## Ca-Cu-Al compound Ca4CuAl3 in Pmm2, #25
ML-r²SCAN results
Debye temperature: 324 K

## KCrP2Se7 in C2, #5
ML-r2SCAN+rVV10 results
Debye temperature: 179 K

## Ca-Rh-In compound CaRh4In in F-43m, #216
ML-r²SCAN results
Debye temperature: 316 K

## Y-Ag-Mg compound Y5AgMg4 in P4/mmm, #123
ML-r²SCAN results
Debye temperature: 281 K

## Ta3TiTe6H6 in I4/mmm, #139
ML-r²SCAN results
Debye temperature: 222 K

## ZrMn2Al2 in P4/mbm
ML-r²SCAN results
Debye temperature: 472 K

## Sr-Y-Pt-Sn compound SrYPt4Sn4 in P4mm, #99
ML-r²SCAN results
Debye temperature: 150 K

## V-Nb-Rh-Ga compound VNbRhGa in F-43m, #216
ML-r²SCAN results
Debye temperature: 393 K

## La-Ni-Al compound La3Ni2Al2 in Pbcm, #57
ML-r²SCAN results
Debye temperature: 246 K

## Sn-Ir-Al compound Sn4IrAl5 in P4/mmm, #123
ML-r²SCAN results
Debye temperature: 223 K

## zirconium gallium antimonide Zr6GaSb2 in P-62m, #189
ML-r²SCAN results
Debye temperature: 349 K

## cesium nickel bismuth telluride Cs6Ni3Bi2Te9 in P42/m, #84
ML-r²SCAN results
Debye temperature: 133 K